{"formula": "Ga31 P1 S16 Se32", "sg": "Cm", "xc": "ML-HSEsol", "estimated E_gap [eV]": 2.2}
{"formula": "Cd1 Cl6 Mg2", "sg": "C2/m", "xc": "ML-HSE", "estimated E_gap [eV]": 5.7}
{"formula": "Cl1 K1 O3", "sg": "R3m", "xc": "ML-HSE", "estimated E_gap [eV]": 6.8}
{"formula": "Pr4Hf3O12", "sg": "P21/m", "xc": "ML-evGW0", "remark": "4f levels left out", "estimated E_gap [eV]": 6.4}
{"formula": "Hf2Cr3Ag2SeS8", "sg": "P21/m", "xc": "ML-HSE", "estimated E_gap [eV]": 1.4}
{"formula": "Ca2 In1 P1 Sn1", "sg": "P2_1/m", "xc": "ML-HSE", "estimated E_gap [eV]": 0.2}
{"formula": "Ba1 Cu1 P1 Pt1", "sg": "C2", "xc": "ML-HSE", "estimated E_gap [eV]": 0.0}
{"formula": "Ca1 Na2 Se4 Si1", "sg": "C2", "xc": "ML-HSE06+D3", "estimated E_gap [eV]": 3.3}
{"formula": "O4 Pb1 Zr1", "sg": "Pc", "xc": "ML-HSE", "estimated E_gap [eV]": 2.7}
{"formula": "Cl3 Cs1 K1 Tl1", "sg": "C2/c", "xc": "ML-HSE", "estimated E_gap [eV]": 4.7}
{"formula": "Sb1 Se1 Th1", "sg": "P4/nmm", "xc": "ML-HSE", "estimated E_gap [eV]": 0.0}
{"formula": "F5 Mg1 Tl2", "sg": "I-4", "xc": "ML-HSE", "estimated E_gap [eV]": 3.1}